Estimated by a model fitted to DFT

compound & theory & remark & work of separation (WoS) [J/m2] \\
\hline
tetragonal MnPd (001) covered by fcc Cu (111) & surrogate r²SCAN+rVV10 & - & 3.11 \\
hexagonal Ti$_{2}$InN (10$\bar{1}$0) covered by fcc Pd (100) & surrogate r²SCAN+rVV10 & - & 3.09 \\
α-Li$_{3}$N (11$\bar{2}$0) covered by CrB-type TaB (010) & surrogate r²SCAN+rVV10 & this method failed a lab check: work of separation & 3.32 \\
fcc Pt (110) covered by cubic CoGa (110) & surrogate r²SCAN+rVV10 & - & 4.25 \\
cubic Rb$_{2}$TeCl$_{6}$ (110) covered by tetragonal CuGaS$_{2}$ (110) & surrogate r²SCAN+rVV10 & - & 0.35 \\
orthorhombic Sb$_{2}$S$_{3}$ (100) covered by cubic Pd$_{3}$Sn (110) & surrogate r²SCAN+rVV10 & this method failed a lab check: work of separation & 1.39 \\
wurtzite-derived Mg$_{2}$PN$_{3}$ (100) covered by hexagonal WN (10$\bar{1}$0) & surrogate r²SCAN+rVV10 & this method failed a lab check: work of separation & 0.8 \\
cubic YIr$_{2}$ (100) covered by anti-ThCr2Si2-type Gd$_{2}$BiO$_{2}$ (101) & surrogate r²SCAN+rVV10 & - & 2.35 \\
cubic NaCl (100) covered by stannite Cu$_{2}$CdSnTe$_{4}$ (103) & surrogate r²SCAN+rVV10 & - & 0.17 \\
Pm-3m TlBr(100) on Fm-3m RbF(100) & surrogate r²SCAN+rVV10 & - & 0.26 \\
orthorhombic HfGeTe$_{4}$ (010) covered by cubic ZrRu (110) & surrogate r²SCAN+rVV10 & this method failed a lab check: work of separation & 1.8 \\
tetragonal Mo$_{5}$Si$_{3}$ (110) covered by rhombohedral Y$_{2}$C (10$\bar{1}$4) & surrogate r²SCAN+rVV10 & - & 2.68 \\